ML estimates for known or invented materials (not simulated directly).

[ML-r2SCAN+U] GaAs₉O₁₅ in P6₃/mmc: widest phonon gap = 77 cm-1
[ML-r2SCAN+rVV10] La4Se3 in R-3m: states at Fermi level = 0.515 per eV per atom
[ML-DFT-r2SCAN] Tl3FeAs4 in P4mm: interband ε2 (5 eV) = 6.77
[ML-DFT-r2SCAN] K₂Ge₃PtS₃N₆ in P1̄: hole mass (along c) = 1.82 m_e
[ML-DFT-r2SCAN] Y₅Ge₂Bi in I4/mcm: elastic constant (C66) = 35.3 GPa
[ML-DFT-r2SCAN] Zr₂Mn₃Al in R3̄m: elastic constant (C12) = 31 GPa
[ML-DFT-r2SCAN] NiAu₅Ga in P4/mmm: volume = 16.9 Å³/atom
[ML-DFT-r2SCAN] Ti₂MnCoPd₂Sr₂ in P4̄m2: sunlight absorbed by an opaque piece = 46.8 %